ML estimates for known or invented materials (not first-principles results):

ML-r²SCAN, from the Fermi surface run on neodymium osmium silicide NdOs2Si2 [I4/mmm] finished: average unscreened plasma frequency = 4.8 eV
ML-r²SCAN run on Ni5Co6Al2ScZr2 [P-4m2] finished: plasma energy = 2.9 eV
ML-r²SCAN run on hafnium ruthenium phosphide Hf2RuP [P21/m] finished: plasma energy = 3.5 eV
ML-r²SCAN run on Sc2WMn intermetallic [P4mm] finished: plasma energy = 2.8 eV
ML-r²SCAN run on MgCu4Sb2 [P4/mmm] finished: plasma energy = 3.9 eV
ML-r²SCAN run on SrZr6Zn16Pd4 intermetallic [P-4] finished: intraband plasma energy at the r2SCAN level = 2.3 eV
ML-r²SCAN run on NbW29C23 [Cmmm] finished: intraband plasma energy at the r2SCAN level = 3.9 eV
ML-r²SCAN run on Ca8In2Ni3Au3 intermetallic [C2/m] finished: plasma energy = 2.7 eV
ML-r²SCAN run on Zr4FeRh intermetallic [P2/c] finished: plasma energy = 2.4 eV
ML-r²SCAN run on HfCoCuGa intermetallic [F-43m] finished: plasma energy = 3.1 eV
ML-r²SCAN run on ZrHfGeP [P3] finished: plasma energy = 3.2 eV
ML-r²SCAN+rVV10 run on barium iron sulfide Ba6FeS2 [P-62m] finished: plasma energy = 1.0 eV
ML-r²SCAN run on calcium iridium gold silicide Ca2IrAu6Si [R-3m] finished: plasma energy = 4.2 eV
ML-r²SCAN run on Nb3V3Pt2 intermetallic [R32] finished: plasma energy = 2.4 eV
ML-r²SCAN+U run on NiSr2O3Cl [P4/nmm] finished: plasma energy = 1.2 eV
ML-r²SCAN run on Mn2Tb35Ge22C7 [P63/mcm] finished: plasma energy = 1.2 eV
ML-r²SCAN run on Fe3MnBAs2 [P42/m] finished: plasma energy = 1.9 eV
ML-r²SCAN run on Sc3Mg3Zn2Au intermetallic [P-62m] finished: plasma energy = 3.6 eV
ML-r²SCAN run on Th8In10Ag2Au9 intermetallic [P-6m2] finished: plasma energy = 2.2 eV
ML-r²SCAN run on magnesium aluminum germanide Mg2AlGe [P21/m] finished: plasma energy = 4.7 eV
ML-r²SCAN run on MgPdGa5 intermetallic [P4/mmm] finished: plasma energy = 7.3 eV
ML-r²SCAN run on La3BaAs3S [P63/mmc] finished: plasma energy = 0.6 eV
ML-r²SCAN+rVV10 run on PrBi4 intermetallic [R-3m] finished: plasma energy = 4.1 eV
ML-r²SCAN run on Ga4Cu2SiGeAu2 [P-4m2] finished: plasma energy = 6.1 eV
ML-r²SCAN run on V2NbTiC2N [Cc] finished: plasma energy = 3.5 eV
ML-r²SCAN run on cerium molybdenum oxide Ce2MoO6 [Immm] finished: plasma energy = 0.8 eV
ML-r²SCAN run on Cs2Ge3Pt21Au10 [I-42m] finished: plasma energy = 2.9 eV
ML-r²SCAN run on U2Mn2NiSe8 [Cmme] finished: plasma energy = 1.3 eV
ML-r²SCAN run on Ru3PtAl4 intermetallic [R-3m] finished: plasma energy = 6.0 eV
ML-r²SCAN run on BaSiNi4SnIr2Pd2 [Cmm2] finished: plasma energy = 2.5 eV
ML-r²SCAN run on La8RuAu5 intermetallic [I-4] finished: plasma energy = 1.8 eV
ML-r²SCAN run on Au2Zn2Ge3 [C2/m] finished: plasma energy = 5.7 eV